Estimates for ideal, clean interfaces

a P63/mcm Sc5Si3 (10-10)/P-4m2 Ga2AsP (100) [zincblende (110)] junction was studied in ML-r²SCAN+rVV10 (remark: this method failed a lab check: work of separation), where its work of separation equals 2.32 J/m².
Within ML-r²SCAN+rVV10, a Fm-3m HfN (100)/P-3m1 MgO2H2 (0001) junction (remark: this method failed a lab check: work of separation) is found to have a work of separation of 0.74 J/m².
Fm-3m Pd(110) on P-4m2 Si3Ge(112) [diamond structure (110)] was studied in ML-r²SCAN+rVV10 (remark: this method failed a lab check: work of separation), where its work of separation equals 4.55 J/m².
an I4/mmm Ba2SnO4 (001)/Fm-3m PbSe (100) junction was studied in ML-r²SCAN+rVV10, where its work of separation equals 0.89 J/m².
Within ML-r²SCAN+rVV10, P63/mmc Pt2Si3(0001) on Fd-3m LiGa(111) is found to have a work of separation of 1.85 J/m².
Cmc21 MoP2(010) on R-3c NaNO3(10-14) was studied in ML-r²SCAN+rVV10 (remark: this method failed a lab check: work of separation), where its work of separation equals 0.27 J/m².
Within ML-r²SCAN+rVV10, a P-3m1 Mg3Sb2 (0001)/Fm-3m NaCl (110) junction is found to have a work of separation of 0.59 J/m².
Within ML-r²SCAN+rVV10, a Fm-3m LiBr (110)/Pm-3m KMgH3 (100) junction is found to have a work of separation of 0.37 J/m².
Within ML-r²SCAN+rVV10, a P213 RhSi (110)/I-42m Cu2HgGeS4 (110) junction (remark: this method failed a lab check: work of separation) is found to have a work of separation of 1.25 J/m².
C2/m Ni3Sn4(20-1) on I-42d AgAlSe2(110) was studied in ML-r²SCAN+rVV10 (remark: this method failed a lab check: work of separation), where its work of separation equals 0.94 J/m².
Within ML-r²SCAN+rVV10, Fm-3m Ir(111) on I-42d CuInS2(101) (remark: this method failed a lab check: work of separation) is found to have a work of separation of 2 J/m².
a film of La (111) on MgB2 (10−11) was studied in ML-r²SCAN+rVV10 (remark: this method has passed no lab check, and failed one on pairs that react), where its work of separation equals 2.39 J/m².
Within ML-r²SCAN+rVV10, Pm-3m LaMg(100) on F-43m SiC(100) (remark: this method failed a lab check: work of separation) is found to have a work of separation of 4.24 J/m².
Within ML-r²SCAN+rVV10, a Cmcm CaAg (111)/P-6m2 LiPd (10-10) junction is found to have a work of separation of 2.42 J/m².
Within ML-r²SCAN+rVV10, P4/mmm TaRu(111) on I4/mmm Pt2Si(101) is found to have a work of separation of 3.78 J/m².
a P4/mmm K2PtCl4 (111)/P4/mmm K2PdCl4 (111) junction was studied in ML-r²SCAN+rVV10, where its work of separation equals 0.5 J/m².
Within ML-r²SCAN+rVV10, an I4/mmm SrGa4 (101)/I4/mmm Ba2ZrO4 (001) junction (remark: this method failed a lab check: work of separation) is found to have a work of separation of 0.99 J/m².
a P6/mmm ScB2 (11-20)/P42/mnm MgH2 (101) junction was studied in ML-r²SCAN+rVV10 (remark: this method failed a lab check: work of separation), where its work of separation equals 1.95 J/m².
Within ML-r²SCAN+rVV10, an I4/mmm TiAl3 (112)/P-31m SrSb2O6 (10-12) junction (remark: this method failed a lab check: work of separation) is found to have a work of separation of 2.22 J/m².
a Pnma SrHfO3 (010)/C2/c Ba2ZnO3 (001) junction was studied in ML-r²SCAN+rVV10, where its work of separation equals 1.71 J/m².
a film of W (110) on OsB2 (210) was studied in ML-r²SCAN+rVV10 (remark: this method has passed no lab check, and failed one on pairs that react), where its work of separation equals 4.72 J/m².
I4/mmm SrGa4(101) on I41/amd Sn(110) was studied in ML-r²SCAN+rVV10, where its work of separation equals 1.31 J/m².
a P-3m1 HfS2 (0001)/P3121 BiPO4 (0001) junction was studied in ML-r²SCAN+rVV10, where its work of separation equals 0.25 J/m².
Within ML-r²SCAN+rVV10, a Cmcm Hf3AlN (010)/I41/amd Sn (100) junction is found to have a work of separation of 3.21 J/m².
P-421c Pd4Se(001) on P6/mmm YB2(10-11) was studied in ML-r²SCAN+rVV10, where its work of separation equals 3.96 J/m².
a Fm-3m K2S (111)/P42/mnm GeO2 (101) junction was studied in ML-r²SCAN+rVV10, where its work of separation equals 0.5 J/m².
Within ML-r²SCAN+rVV10, a Pm-3m MgPd (110)/Cmcm SrSn (111) junction is found to have a work of separation of 1.45 J/m².
Within ML-r²SCAN+rVV10, Fddd TiSi2(111) on Pmn21 AgCd2GaS4(100) (remark: this method failed a lab check: work of separation) is found to have a work of separation of 1.02 J/m².
a Pm-3m PdCu3 (100)/Pnma IrGe (011) junction was studied in ML-r²SCAN+rVV10, where its work of separation equals 2.9 J/m².
Within ML-r²SCAN+rVV10, a Pm-3m ScPt3 (100)/C2/m TaAs2 (20-1) junction is found to have a work of separation of 3.01 J/m².
Within ML-r²SCAN+rVV10, a P63/mcm Ta5N6 (10-10)/Cmcm ZrSi2 (010) junction is found to have a work of separation of 4.63 J/m².
a Pnma MoGe2 (100)/P63/mmc Ho (0001) junction was studied in ML-r²SCAN+rVV10, where its work of separation equals 3.37 J/m².